Machine-learning estimates, not calculations

| Crystal | Functional | Remark | Ideal work of separation (W_sep) [J/m^2] |
|---|---|---|---|
| Pbam Y4C5(110) on Fd-3m Si(111) | estimated r2SCAN+rVV10 | this method failed a lab check: work of separation | 2.62 |
| In (101) on top of ZnTe (111)B | estimated r2SCAN+rVV10 | this method failed a lab check: work of separation | 0.7 |